Estimates, from a fitted model

For each compound: ML-estimated Young's modulus E [GPa]; ML-estimated coefficient of thermal conductivity [W m⁻¹ K⁻¹]; ML-estimated formation enthalpy [eV/atom]
SrHf4Ge3O15: 157, 2.71, -3.1
Ru2LaAs4: 167, 3.00, -0.71
Eu<sub>2</sub>S<sub>3</sub>: 85, 1.92, -2.2
Al<sub>0.6</sub>NiCu<sub>0.4</sub>: 172, 71, -0.43
Zr<sub>8</sub>SiSn<sub>7</sub>: 162, 9.3, -0.75
CaZr₄ON₄: 302, 21.1, -2.1
Ti<sub>0.44</sub>Ta<sub>0.48</sub>V<sub>0.08</sub>B<sub>0.05</sub>C<sub>0.95</sub>: 500, 20.9, -0.8
Nb₃YMn₃S₁₅V₃: 106, 1.76, -1.3